| Crystal | Theory | Remark | Work of separation [J/m²] |
|---|---|---|---|
| K (110)/Si-terminated La2SiO5 (010) interface | ML-r²SCAN+rVV10 | this method failed a lab check | 0.47 |
| Tl(0001) on Si2N2O(010) (sinoite structure) | ML-r²SCAN+rVV10 | this method failed a lab check | 0.92 |
| TiAl (101)/Ta-terminated Ta2AlC (0001) interface | ML-r²SCAN+rVV10 | this method failed a lab check | 4.52 |
| Ru(0001) on MgGa2O4(001) (spinel structure) | ML-r²SCAN+rVV10 | this method failed a lab check | 1.17 |
| Nb (110)/Si2N2O (010) interface | ML-r²SCAN+rVV10 | this method failed a lab check | 2.97 |
| Ni(111) on MoB2(01−12) (rhombohedral MoB2 structure) | ML-r²SCAN+rVV10 | this method failed a lab check | 3.97 |
| Ni (001)/V2C (111) interface | ML-r²SCAN+rVV10 | this method failed a lab check | 4.30 |
| Cu3Au (111)/Pd-terminated PdCoO2 (0001) interface | ML-r²SCAN+rVV10 | this method failed a lab check | 3.90 |